Estimates, from a fitted model

# ML-estimated electrical resistivity [μΩ cm]; ML-estimated bulk modulus [GPa]; ML-estimated formation energy [eV/atom]
Cr$_{1.72}$Fe$_{0.28}$As 324, 121, -0.24
TbAl3Ag 22.6, 86, -0.44
CsCo2Sb2 93, 37.7, -0.25
aluminum holmium silicide Al1.54HoSi0.46 52, 88, -0.64
CoSiRh 96, 218, -0.60
EuCuGa 58, 53, -0.41
SmP2Rh2 55, 158, -1.16
Ti$_{2}$PS$_{2}$ 138, 55, -1.42
Tb$_{0.2}$La$_{0.8}$RhIn$_{5}$ 17.8, 74, -0.53
Sn$_{7}$Fe$_{8}$La$_{21}$B$_{12}$ 188, 67, -0.49
LaFePS$_{0.02}$O$_{0.98}$ 508, 97, -2.11
Nb7B8Ru3 55, 285, -0.73
CoYb$_{5}$Ge$_{5}$ 118, 78, -0.77
FeLiSi 290, 75, -0.29
In$_{2}$PtSc 34.9, 106, -0.78
Ga2S 42.3, 48.6, -0.50